Neural-network predictions for real and hypothetical materials (not calculations).

[ML-DFT (r2SCAN)] La4AgAl3 [Pmma], (103) surface: ΔE_O* (r2SCAN) = -3.16 eV